# Neural-network predictions for possibly hypothetical materials (not calculations)

Calculations on P63/mmc Mg(0001) on Pn-3m SiC2N4(100) with ML-r²SCAN+rVV10 with HSE06 band edges (remark: this method failed a lab check) yield a Schottky barrier height for electrons of 2.5 eV. Calculations on RbAgFe2Cl8 (P-3) with ML-r²SCAN+U+rVV10 yield an average electron effective mass of 24 m_0. With ML-r²SCAN, we obtain for the (001) face of C5H10Br2O2 (#14) an IP of 6.1 eV. With ML-HSE06+SOC, we obtain for the AlSb0.875As0.125/In0.375Ga0.625As0.4375Sb0.5625 heterojunction, strained to GaSb (001) (remark: this method failed a lab check) a valence band offset ΔEv (positive if lower in In0.375Ga0.625As0.4375Sb0.5625) of -0.3 eV. Calculations on WFe3P2 (Pmn21) with ML-r²SCAN, quasi-harmonic to first order yield a r2SCAN-calculated average linear thermal expansivity at T = 300 K of 9 ppm/°C. Calculations on Hf2Ge3Si (#20) with ML-r²SCAN yield a direction-averaged coefficient of linear thermal expansion (CLTE) at 300 K of 11 ppm/°C. Calculations on a-Ag12Ge21Sb23Te44 with ML-r²SCAN+rVV10 (remark: a learned potential made the glass) yield an E_form of 0.1 eV per atom. With ML-HSE06, we obtain for CaHoV2O6 (#7) an ε∞ of 5.9. Calculations on a lithium-on-zinc antisite defect in lithium zinc nitride (#14) with ML-HSE06 (remark: further charges may be stable) yield a donor level (+/0) above Ev of 0.1 eV. Calculations on cadmium diffusion via vacancies in Mg2Cd3SeS4 (#119) (ion charge: 2, path: the easiest) with ML-r²SCAN+rVV10 on a learned potential's paths yield an activation energy for migration of 0.8 eV. Calculations on La2PtGa3 (Fmmm) with ML-r²SCAN yield a predicted energy band gap of 0.0 eV. With ML-r²SCAN+rVV10, we obtain for C3H8N10O4 (P-1) an average electron effective mass of 13 m_0.